Output of a DFT surrogate (not first-principles results):

| crystal | symmetry | system | theory | surface energy per unit area [J m⁻²] |
|---|---|---|---|---|
| Mn2Al5Ge5 | Cmcm | (011) surface | ML-r2SCAN | 0.90 |
| monoclinic MnFe3AuN4 | Cm, monoclinic | (0 1 0) slab | ML-r2SCAN | 1.31 |
| tetragonal Mn3Fe2Ge7O23 | P4_2/mnm, tetragonal | (1 1 0) slab | ML-r2SCAN+U | 1.19 |
| rhombohedral LuHf4Ni5 | R-3m, rhombohedral | (10-17) slab | ML-r2SCAN | 1.81 |